Estimated by a model fitted to DFT

{"compound": "3C-SiC", "space_group": "F-43m", "system": "one Te atom in place of a host Si atom and the Zr-on-Si substitution side by side", "method": "ML-estimated HSE06", "binding energy of the complex formed via Te_Si(+2) + Zr_Si(0) + e⁻ → Te_Si–Zr_Si(+1) [eV]": 0.05}
{"compound": "α-Al2O3", "system": "substitutional Fe on the Al sublattice paired with an extra, interstitial Na atom", "method": "surrogate HSE06", "binding energy (positive if they attract) (Fe_Al(+2) + Na_i(+1) → Fe_Al–Na_i(+3)) [eV]": -0.76}